Estimated by a model fitted to DFT

C (Fd-3m), Nb on C's site next to O on C's site; ML-HSE06; pairing energy for (Nb<sub>C</sub>–O<sub>C</sub>)<sup>••</sup> formed from Nb<sub>C</sub><sup>•</sup> + O<sub>C</sub><sup>•</sup> (> 0 is attractive): 1.83 eV
monoclinic zirconium oxide, Ga<sub>Zr</sub>-Fe<sub>i</sub> associate; ML-predicted HSE06; pairing energy for neutral defects (> 0 is attractive): 3.76 eV
cubic gallium(III) arsenide, K<sub>Ga</sub>-Cu<sub>i</sub> associate; ML-predicted HSE06 (remark: shallow levels aren't counted); (0/-1) level's depth below the conduction band minimum: 1.03 eV
Al2O3 (R-3c), Fe migration by the vacancy mechanism, corundum, on Al's site, paired with a vacancy of Al, charge -1; ML-predicted r2SCAN; migration barrier: 2.71 eV
zinc-blende SiGe (F-43m), P on Ge's site next to Pd on Ge's site, an ordered alloy; ML-predicted HSE06 (remark: shallow levels aren't counted); (0/-1) level relative to the valence band maximum: 0.74 eV
beta-gallia, H<sub>i</sub>-N<sub>i</sub> associate; ML-HSE06; pairing energy for (H<sub>i</sub>–N<sub>i</sub>)<sup>×</sup> formed from H<sub>i</sub><sup>•</sup> + N<sub>i</sub>′ (> 0 is attractive): 1.53 eV
zinc blende indium(III) phosphide, C<sub>i</sub> diffusion, q = -2; estimated r2SCAN; migration barrier: 1.21 eV
NiSi (Pnma), Mn migration by the vacancy mechanism, orthorhombic, on Si's site, paired with a vacancy of Si; surrogate r2SCAN; migration barrier: 1.75 eV
quartz (silicon dioxide) (P3<sub>2</sub>21), Hf<sub>Si</sub>-Te<sub>O</sub> associate; ML-estimated HSE06 (remark: shallow levels aren't counted); (+4/+3) level relative to the valence band maximum: 0.32 eV
diamond-cubic elemental silicon, Se<sub>i</sub> diffusion, q = -2; surrogate HSE06; migration barrier: 1.07 eV
wurtzite aluminium nitride, S<sub>N</sub>-Sn<sub>Al</sub> associate; surrogate HSE06 (remark: shallow levels aren't counted); (0/-1) level relative to the valence band maximum: 5.41 eV
3C-SiC (F-43m), As on Si's site next to Cl on C's site; ML-predicted HSE06; pairing energy for (As<sub>Si</sub>–Cl<sub>C</sub>)<sup>•••</sup> formed from As<sub>Si</sub><sup>•</sup> + Cl<sub>C</sub><sup>••</sup> (> 0 is attractive): -0.73 eV
2H-tungsten disulphide (P6<sub>3</sub>/mmc), Hf<sub>W</sub>-F<sub>i</sub> associate; ML-HSE06; pairing energy for (Hf<sub>W</sub>–F<sub>i</sub>)′′′ formed from Hf<sub>W</sub>′′ + F<sub>i</sub>′ (> 0 is attractive): -0.62 eV
cubic boron monoarsenide, Fe<sub>i</sub>-O<sub>i</sub> associate; surrogate HSE06; pairing energy for (Fe<sub>i</sub>–O<sub>i</sub>)<sup>••</sup> formed from Fe<sub>i</sub><sup>••</sup> + O<sub>i</sub><sup>×</sup> (> 0 is attractive): 0.57 eV
rock salt magnesia, vacancy-assisted diffusion of substitutional Se on O sites, q = 0; surrogate r2SCAN; migration barrier: 4.87 eV
wurtzite gallium(III) nitride, Be<sub>Ga</sub>-Mo<sub>Ga</sub> associate; surrogate HSE06; pairing energy for E<sub>F</sub> at the CBM (> 0 is attractive): 0.13 eV
alpha-quartz germanium oxide, Ta<sub>Ge</sub>-Li<sub>i</sub> associate; ML-estimated HSE06; pairing energy for Fermi level at the host's own trapped hole's level (> 0 is attractive): -0.61 eV
o-hafnium dioxide (Pca2<sub>1</sub>), In<sub>Hf</sub>-Mg<sub>Hf</sub> associate; ML-predicted HSE06; pairing energy for E<sub>F</sub> at the CBM (> 0 is attractive): -0.25 eV
HfSiO4 (I41/amd), Si on Hf's site next to W on Hf's site; estimated HSE06; pairing energy for (Si<sub>Hf</sub>–W<sub>Hf</sub>)<sup>••</sup> formed from Si<sub>Hf</sub><sup>×</sup> + W<sub>Hf</sub><sup>••</sup> (> 0 is attractive): 0.3 eV
zinc-blende ZnSe (F-43m), C on Zn's site next to interstitial Be; surrogate HSE06; pairing energy for (C<sub>Zn</sub>–Be<sub>i</sub>)′ formed from C<sub>Zn</sub>′ + Be<sub>i</sub><sup>×</sup> (> 0 is attractive): 2.87 eV
wurtzite ZnO (P63mc), Cu on Zn's site next to interstitial Cl; ML-predicted HSE06 (remark: shallow levels aren't counted); (+1/0) level's depth below the conduction band minimum: 0.69 eV
zinc blende cadmium(II) telluride, As<sub>Cd</sub>-Be<sub>Cd</sub> associate; estimated HSE06 (remark: shallow levels aren't counted); (+1/-1) level relative to the valence band maximum: 1.17 eV
fluorite cerium(IV) oxide, C<sub>O</sub>-In<sub>Ce</sub> associate; ML-estimated HSE06; pairing energy for (C<sub>O</sub>–In<sub>Ce</sub>)<sup>•••</sup> formed from C<sub>O</sub><sup>••••</sup> + In<sub>Ce</sub>′ (> 0 is attractive): 1.81 eV
rock salt tantalum monocarbide, vacancy-assisted diffusion of substitutional Se on C sites; ML-predicted r2SCAN; migration barrier: 4.1 eV